Estimates, from a fitted model

# ML-estimated highest zone-centre phonon frequency [cm⁻¹]; ML-estimated formation enthalpy [eV/at.]; ML-estimated thermal conductivity [W/(m K)]; ML-estimated Debye temperature [kelvin]
Ba2GeTeO6 = 800 -2.33 1.49 293
Cs9Al2I3O18 = 800 -1.67 0.76 205
tetragonal GdMnO4 [I41/amd, no. 141] = 800 -2.62 5.3 395
SrHo6Te2 = 160 -0.81 3.47 193
CoBN2 = 1300 -0.38 41.2 737
LuSn3 = 140 -0.46 27.7 181
In3RhS6 = 370 -0.68 1.91 275
C2N2ClAu = 2300 0.30 1.96 147
Rb1.56Ca0.4Ti7.6O16 = 910 -3.22 2.19 526
H9ReSr [P63/mmc] = 2100 -0.22 2.33 321
Pr3Sb5As2 = 190 -0.93 6.9 219
Sc0.4Fe0.6F1.92 = 540 -3.23 3.17 425
Li5Y3 = 290 0.00 24.4 256
Si3BiI9Br = 510 -0.48 0.54 111
Ba3MoO6 = 780 -2.78 1.27 266
CaCuSb2 = 190 -0.57 16.5 229
Na2MnF6 = 640 -2.80 2.13 315
AsF3 = 690 -2.19 1.29 186
NaZrSi2O6 = 1100 -3.22 4.32 589
La4Cl2O5 = 520 -3.69 3.00 328
Nd10Bi8O27 = 610 -2.58 1.22 286
BH6Na3 = 2300 -0.30 2.43 415
BaSiP2 = 510 -0.88 4.03 297
Cl3Nb = 420 -1.51 2.55 222